* F-43m ZnS (100)/P4/nmm AgLaOS (001) junction: ML-r2SCAN+rVV10 (remark: this method failed a lab check) interfacial work of separation 1.41 J/m2
* EuSc2Se4 (space group Pnma), Eu migration by the vacancy mechanism, charge: 2, path: the easiest: ML-HSE06 on a learned potential's paths migration energy ΔEm 1.71 eV
* amorphous Sr88Mg12 oxynitride with 22% N: ML-r2SCAN+rVV10 (remark: a learned potential made the glass) mass density ρm 4.18 g/cm3
* TiCrGaCuS4 (space group #13): ML-DFT (r2SCAN) plasma frequency ωp 0.84 eV
* CaZn2(PO4)2 (space group #2): ML-DFT (r2SCAN) me* 0.52 m_0
* HoVPo4 (100) (space group #141): ML-DFT (r2SCAN) DFT-r2SCAN adsorption energy of atomic fluorine -0.82 eV
* I4/mmm Sr2TiO4 (001) with a Fm-3m Pd (111) overlayer, lattice match 2: ML-r2SCAN+rVV10 with HSE06 band edges (remark: this method failed a lab check) Schottky barrier to the conduction band 1.21 eV
* CaNi3Se4 (space group #223): ML-r2SCAN+U (remark: without LO-TO splitting) highest-frequency Γ mode without LO–TO splitting 278 cm^-1
* Zr3Ir on amorphous ZrO2 with 2 O/nm² between them: ML-DFT (r2SCAN) (remark: a learned potential made the glass; this method failed a lab check) effective gate work function φm,eff 3.61 eV
* K2Pt4Ge2P (001) (space group #119): ML-RPBE DFT-RPBE adsorption energy E_ads of N 1.14 eV
* In6Ga2SeP7 (space group Pnnm): ML-r2SCAN+rVV10 ΔEf -0.35 eV/atom
* Ba4Te3SeF24 (10-1) (space group #11), from the bulk band edges: ML-hybrid DFT (HSE06) E_vac − E_VBM 8.28 eV
* P-43m Cu3NbSe4 (110) on top of Pnma SrH2 (001): ML-r2SCAN+rVV10 with HSE06 band edges valence band offset ΔEv (positive if lower in SrH2) 0.70 eV
* InGaO3 (space group #194), H interstitial defect (H_i): ML-r2SCAN with HSE06 band edges (remark: further charges may be stable) (+/0) charge transition level above the VBM 3.27 eV
* Y4Sb3Se (space group #166): ML-DFT (r2SCAN) ΔEf -1.56 eV/atom
* MoSbOF9 (space group #14): ML-r2SCAN+rVV10 G-modulus 10.0 GPa
* Ag2CdSnSeS3 (space group #8), Li on the Cd site (Li_Cd), in the growth limit that most favours this defect: ML-r2SCAN+rVV10 with HSE06 band edges (remark: further charges may be stable) formation energy with the Fermi level at midgap 0.35 eV
* ZrPt on amorphous HfSiO4: ML-DFT (r2SCAN) (remark: a learned potential made the glass; this method failed a lab check) effective gate work function φm,eff 4.02 eV
* In–Sb–Te–Se glass (33 at.% In, 5 at.% Sb, 26 at.% Te and 36 at.% Se): ML-r2SCAN+rVV10 (remark: a learned potential made the glass) mass density ρm 5.59 g/cm3
* CaYNiF7 (space group #11): ML-r2SCAN+U K0 89 GPa
* film of Cu (111) on LaInO3 (100): ML-r2SCAN+rVV10 with HSE06 band edges Schottky barrier to the conduction band 1.58 eV
* amorphous Zr80Ta20 oxide: ML-r2SCAN+rVV10 (remark: a learned potential made the glass) per-atom formation energy -3.53 eV/atom
* HfSc electrode on a-HfO2, interfacial oxygen 2 nm⁻²: ML-DFT (r2SCAN) (remark: a learned potential made the glass; this method failed a lab check) effective gate work function φm,eff 3.41 eV
* K2Cu4O3 (space group I4/mmm): ML-r2SCAN+U K0 30.2 GPa